| formula | space group | system | functional | remark | result |
|---|---|---|---|---|---|
| glassy 34La2O3-58.2HfO2-7.8Y2O3 (mol%) | - | - | ML-r²SCAN | a learned potential made the glass | dielectric constant κ (static) 22.2 |
| Ti3AlC2(0001) (P63/mmc)/GdVO4(110) (I41/amd) Schottky contact | - | - | ML-r2SCAN+rVV10 with HSE06 band edges | this method failed a lab check; 4f levels left out | ΦBn 0.51 eV |
| glassy 48Ga2O3-34B2O3-18P2O5 (mol%) | - | - | ML-r²SCAN | a learned potential made the glass | dielectric constant κ (static) 6.49 |
| SrLaPTe | R3m | strontium vacancy, at the allowed chemical potentials that minimize its formation energy | ML-r2SCAN+rVV10 with HSE06 band edges | further charges may be stable | formation energy (EF = Eg/2) 2.74 eV |
| amorphous Hf0.7Ti0.3O2 on monolayer WSe2 | - | - | ML-r2SCAN with hybrid band edges | a learned potential made the glass; this method failed a lab check | conduction band discontinuity ΔEc (positive if higher in Hf0.7Ti0.3O2) 0.72 eV |
| amorphous Y51Pd49 oxide | - | - | an ML model of a learned potential | - | ρ 4.68 g/cm^3 |
| ZrO2(001) (P42/nmc) on a LaAlO3(110) (Pm-3m) substrate | - | - | ML-r2SCAN+rVV10 with HSE06 band edges | - | valence band discontinuity ΔEv (positive if higher in ZrO2) -0.50 eV |
| glassy Sb25Ge10Te65 | - | - | ML-r2SCAN with HSE06's shift | a learned potential made the glass; this method failed a lab check | predicted Tauc-plot optical bandgap 0.59 eV |
| AlF3(01−12) (rhombohedral trifluoride type) with a CuPd(110) overlayer | - | - | ML-r2SCAN+rVV10 | this method failed a lab check | work of separation 0.39 J/m^2 |
| Hg2WO5 (mercury tungsten oxide) | Pm | - | ML-r²SCAN | - | predicted Eg 2.02 eV |
| MgRh on a diamond(100) substrate | - | - | ML-r2SCAN with HSE06 band edges | this method failed a lab check | ΦBn 4.47 eV |
| Cu2PtIrO8 | Cmmm | - | ML-r²SCAN | - | G 76 GPa |